Calculated results with some random noise added

The Fᵢ-Hᵢ associate in monoclinic hafnia (P2₁/c) was studied in approximate HSE06 (remark: F_i–H_i can rearrange into a lower defect; F_i can rearrange into a lower defect), where its association energy for Fermi energy at the conduction band edge (positive means attraction) equals -0.01 eV.